Machine-learning estimates, not calculations

{"compound": "P63/mmc Ru (0001) with a P63/mmc Zr (10-10) overlayer", "method": "ML-r2SCAN+rVV10", "work of separation [J/m²]": 4.93}
{"compound": "I4/mmm ZrAl3 (001) with a Pm-3m YbPd (110) overlayer", "method": "ML-r2SCAN+rVV10", "work of separation [J/m²]": 2.74}